These calculated values have been blurred a little, so none is exact

[approximate HSE06] α-Al2O3 (R-3c), La on Al's site next to interstitial O: (+1/0) charge transition level above the VBM = 1.65 eV
[approximate HSE06] monoclinic HfO4Zr (Pc), C_O, an ordered alloy: (+2/-2) charge transition level above the VBM = 2.86 eV
[approximate HSE06] monoclinic GaInO4Zn (P2/m), (Sn_In–W_In) defect complex, an ordered alloy: (+3/+2) charge transition level above the VBM = 2 eV
[approximate HSE06] β-Ga2O3, (N_O–Sn_Ga) defect complex: (+1/0) charge transition level above the VBM = 1.61 eV
[approximate HSE06] GaN, (Li_Ga–Li_i) defect complex: (+1/0) charge transition level above the VBM = 0.69 eV
[approximate HSE06] MgO (Fm-3m), Al on Mg's site next to B on Mg's site (remark: Al_Mg–B_Mg(-1) has rearranged away from the named sites; Al_Mg–B_Mg can rearrange into a lower defect): (+1/-1) charge transition level above the VBM = 5.52 eV
[approximate HSE06] wurtzite AlN (P63mc), Hf on Al's site next to a vacancy of N: (+3/+2) charge transition level above the VBM = 0.51 eV
[approximate HSE06] 4H-CSi, (Cl_C–N_C) defect complex: (0/-1) charge transition level above the VBM = 2.97 eV
[approximate HSE06] zinc-blende CdTe (F-43m), vacancy of Te next to a vacancy of Te: (+4/+2) charge transition level above the VBM = 0 eV
[approximate HSE06] hexagonal La2O3, N_O (remark: the host may rearrange around N_O(+5); N_O(+5) may not be converged; N_O(+4) may not be converged): (+5/+4) charge transition level above the VBM = 1.17 eV
[approximate HSE06] wurtzite BeO (P63mc), (V_O–H_i) defect complex (remark: the atom fills the vacancy): (+3/+1) charge transition level above the VBM = 1.29 eV
[approximate HSE06] ferroelectric orthorhombic HfO2, (F_O–O_i) defect complex (remark: the host may rearrange around F_O–O_i(+1); F_O–O_i(-1) has rearranged away from the named sites): (+1/-1) charge transition level above the VBM = 2.08 eV
[approximate HSE06] orthorhombic N2OSi2 (Cmc21), (B_Si–V_N) defect complex (remark: B_Si–v_N can rearrange into a lower defect): (0/-2) charge transition level above the VBM = 5.33 eV
[approximate HSE06] c-In2O3, (V_In–H_i) defect complex (remark: the host may rearrange around v_In–H_i(+2); the host may rearrange around v_In–H_i(+1)): (+2/+1) charge transition level above the VBM = 0.57 eV
[approximate HSE06] monoclinic O2Zr (P21/c), (Cl_O–Hf_Zr) defect complex: (0/-1) charge transition level above the VBM = 5.27 eV
[approximate HSE06] alpha-quartz SiO2 (P3221), C on Si's site next to C on Si's site (remark: C_Si–C_Si(0) may not be converged): (+1/0) charge transition level above the VBM = 2.83 eV